Properties predicted by machine learning for real and hypothetical materials (not calculations).

At the ML-r2SCAN+rVV10 with HSE06 band edges level, Fm-3m CaTe(100) on Pn-3m Cu2O(110), fit 2 shows a VBM of CaTe relative to Cu2O of 0.34 eV.